orthorhombic CBi(021) (space group Fmmm, orthorhombic) by ML-DFT-r2SCAN → surface energy γ 0.18 J/m²
tetragonal Sr<sub>2</sub>ZnN<sub>2</sub>(411) (space group I4/mmm, tetragonal) by ML-DFT-r2SCAN → surface energy γ 0.79 J/m²
rhombohedral MnMgF<sub>6</sub>(10-14) (space group R-3, rhombohedral) by ML-r2SCAN+U → surface energy γ 0.71 J/m²
Ni5Rh4 (space group I4/mmm), (211) surface by ML-DFT-r2SCAN → surface energy γ 2.35 J/m²
rhombohedral Sc<sub>2</sub>NiOs<sub>3</sub>(0001) (space group R-3m, rhombohedral) by ML-DFT-r2SCAN → surface energy γ 2.38 J/m²
hexagonal Y<sub>2</sub>Ni<sub>3</sub>Al(10-12) (space group P6<sub>3</sub>/mmc, hexagonal) by ML-DFT-r2SCAN → surface energy γ 1.47 J/m²
KAsS2 (space group R-3), (01-12) surface by ML-DFT-r2SCAN → surface energy γ 0.16 J/m²
LiHfNi4 (space group F-43m), (110) surface by ML-r2SCAN+rVV10 → surface energy γ 2.44 J/m²
rhombohedral Y<sub>4</sub>Al<sub>3</sub>Cr<sub>3</sub>F<sub>30</sub>(12-32) (space group R-3, rhombohedral) by ML-DFT-r2SCAN → surface energy γ 0.86 J/m²
tetragonal Sr<sub>3</sub>Hf<sub>7</sub>VNO<sub>18</sub>(110) (space group I-42m, tetragonal) by ML-DFT-r2SCAN → surface energy γ 1.26 J/m²
orthorhombic VCr<sub>2</sub>C<sub>2</sub>(101) (space group Cmcm, orthorhombic) by ML-DFT-r2SCAN → surface energy γ 2.16 J/m²
orthorhombic ordered CuBSe<sub>1.5</sub>S<sub>0.5</sub>(120) (space group Pmn2<sub>1</sub>, orthorhombic) by ML-DFT-r2SCAN → surface energy γ 0.29 J/m²
Sr5Ca5Si2Ge2P12 (space group Pbam), (211) surface by ML-r2SCAN+rVV10 → surface energy γ 0.94 J/m²
CdIn8HgSe6S6 (space group F-43m), (100) surface by ML-DFT-r2SCAN → surface energy γ 0.27 J/m²
cubic NbZn<sub>3</sub>(110) (space group Pm-3m, cubic) by ML-DFT-r2SCAN → surface energy γ 2.17 J/m²
monoclinic Cr<sub>4</sub>GaAgO<sub>8</sub>(010) (space group Pc, monoclinic) by ML-r2SCAN+U → surface energy γ 1.60 J/m²